README: all listed values are machine-learned estimates of what the stated method would give and should not be cited as calculations or measurements. Some random noise has been added.

Result for Os(0001) in contact with rutile-type GeO2(110) across an interface containing an amount of F equivalent to 0.42 ML (remark: not checked against measurements), estimated r2SCAN level, film-substrate work of separation (including relaxation, with the impurity remaining on the surface where it is more stable): about 0.8 J/m2.
For reference, the estimated r2SCAN+rVV10 relaxed work of adhesion for the Ag(111)/ZrO2-ended BaZrO3(001) (cubic perovskite structure) interface after the addition of N at a coverage of 0.21 ML (remark: this method failed a lab check: a work of adhesion's change between two substrates) is 1.11 J/m².
The entry for the Ga(010)/wurtzite-type BeO(11-20) stack with H at 11.8 atoms per nm² between the layers (remark: not checked against measurements) records the estimated r2SCAN interfacial work of separation as 0.1 J/m².
Estimated relaxed separation work for Ag(001) in contact with tetragonal zirconia-type ZrO2(101) across an interface containing B at a coverage of 1.07 ML (remark: not checked against measurements) (estimated r2SCAN): 0.96 J/m².
According to estimated r2SCAN, the work of separation (relaxed separated slabs minus the joined interface, per unit area, with the impurity on its preferred side) for Ag(001) deposited over P at 0.38 monolayer coverage on rock salt-type HfC(001) (remark: not checked against measurements) equals about 0.99 J/m².
For the Mo(110)-on-Pd-ended PdCoO2(0001) (delafossite structure) interface carrying 1.3e15 H atoms per square centimetre (remark: not checked against measurements), we find the estimated r2SCAN relaxed work of separation to be about 3.2 J/m².
